Output of a DFT surrogate

We ran ML-r²SCAN on the (111) facet of NaTh2Si6N11 in P4bm, No. 100 and found that its γ_surf is 1.91 J m⁻².
We ran ML-r²SCAN on the (011) facet of La3Sc2TeN5 in Pm, No. 6 and found that its γ_surf is 0.89 J m⁻².